Estimated by a model fitted to DFT

## Sb(0001) bonded to FeB-structured TiB(210)
ML-r2SCAN+rVV10 results
remark: this method has passed no lab check, and failed one on pairs that react
separation work: 1.89 J/m2

## film of Na$_2$S(110) [Fm$\bar{3}$m] on Sr$_2$TiO$_4$(001) [I4/mmm]
ML-r2SCAN+rVV10 results
ideal work of separation (W$_{sep}$): 0.59 J/m2

## Pnma Ru2Si(001) on Cmcm BaPd(111)
ML-r2SCAN+rVV10 results
ideal work of separation (W$_{sep}$): 2.23 J/m2

## film of IrSi(101) [Pnma] on Ti$_5$Al$_2$C$_3$(0001) [R$\bar{3}$m]
ML-r2SCAN+rVV10 results
ideal work of separation (W$_{sep}$): 4.83 J/m2

## film of Ti$_3$AlC(100) [Pm$\bar{3}$m] on Co$_2$FeAl(110) [Fm$\bar{3}$m]
ML-r2SCAN+rVV10 results
ideal work of separation (W$_{sep}$): 3.86 J/m2

## film of ThN(100) [Fm$\bar{3}$m] on Tl(0001) [P6$_3$/mmc]
ML-r2SCAN+rVV10 results
ideal work of separation (W$_{sep}$): 1.34 J/m2

## film of TeO$_2$(100) [P4$_1$2$_1$2] on BaGeO$_3$(001) [P2$_1$2$_1$2$_1$]
ML-r2SCAN+rVV10 results
ideal work of separation (W$_{sep}$): 0.67 J/m2

## film of Co(100) [Fm$\bar{3}$m] on Hf$_3$Ge$_2$(110) [P4/mbm]
ML-r2SCAN+rVV10 results
ideal work of separation (W$_{sep}$): 4.49 J/m2

## film of Ho(0001) [P6$_3$/mmc] on LaNi$_2$(111) [Fd$\bar{3}$m]
ML-r2SCAN+rVV10 results
ideal work of separation (W$_{sep}$): 2.64 J/m2

## film of W(110) [Im$\bar{3}$m] on Mo(100) [Im$\bar{3}$m]
ML-r2SCAN+rVV10 results
ideal work of separation (W$_{sep}$): 5.71 J/m2

## film of ErAs(100) [Fm$\bar{3}$m] on BP(100) [F$\bar{4}$3m]
ML-r2SCAN+rVV10 results
remark: this method failed a lab check: work of separation
ideal work of separation (W$_{sep}$): 1.72 J/m2

## film of YSi(111) [Cmcm] on CdS(110) [F$\bar{4}$3m]
ML-r2SCAN+rVV10 results
remark: this method failed a lab check: work of separation
ideal work of separation (W$_{sep}$): 1.21 J/m2

## Fm-3m NiSi2(110) on P63/mmc Ru(0001)
ML-r2SCAN+rVV10 results
ideal work of separation (W$_{sep}$): 4.26 J/m2

## film of GdSb(100) [Fm$\bar{3}$m] on Th(111) [Fm$\bar{3}$m]
ML-r2SCAN+rVV10 results
ideal work of separation (W$_{sep}$): 2.29 J/m2

## F-43m LiZnN(110) on R-3c AlF3(10-14)
ML-r2SCAN+rVV10 results
ideal work of separation (W$_{sep}$): 1.76 J/m2

## film of TiSi(110) [Pnma] on Ni$_3$Sn$_4$(20$\bar{1}$) [C2/m]
ML-r2SCAN+rVV10 results
ideal work of separation (W$_{sep}$): 2.57 J/m2

## film of WSi$_2$(001) [I4/mmm] on Sb$_2$Te(0001) [P$\bar{3}$m1]
ML-r2SCAN+rVV10 results
ideal work of separation (W$_{sep}$): 0.97 J/m2

## film of Ni$_3$C(01$\bar{1}$2) [R$\bar{3}$c] on GaN(10$\bar{1}$0) [P6$_3$mc]
ML-r2SCAN+rVV10 results
remark: this method failed a lab check: work of separation
ideal work of separation (W$_{sep}$): 2.54 J/m2

## Pm-3n V3Sn(100) on I41/amd MoB(001)
ML-r2SCAN+rVV10 results
ideal work of separation (W$_{sep}$): 4.08 J/m2

## film of W(111) [Pm$\bar{3}$n] on Li$_2$CeN$_2$(0001) [P$\bar{3}$m1]
ML-r2SCAN+rVV10 results
remark: this method failed a lab check: work of separation
ideal work of separation (W$_{sep}$): 2.79 J/m2

## film of TiW(111) [Fd$\bar{3}$m] [bcc (111)] on Th(111) [Fm$\bar{3}$m]
ML-r2SCAN+rVV10 results
ideal work of separation (W$_{sep}$): 3.45 J/m2

## film of Ba$_2$TiO$_4$(010) [P2$_1$/c] on AlGaN$_2$(010) [Pmc2$_1$] [wurtzite (10-10)]
ML-r2SCAN+rVV10 results
ideal work of separation (W$_{sep}$): 1.15 J/m2

## film of ZrTe$_5$(010) [Cmcm] on Nb$_2$C(100) [Pnma]
ML-r2SCAN+rVV10 results
ideal work of separation (W$_{sep}$): 1.98 J/m2

## film of RuB$_2$(001) [Pmmn] on Mg(0001) [P6$_3$/mmc]
ML-r2SCAN+rVV10 results
ideal work of separation (W$_{sep}$): 3.15 J/m2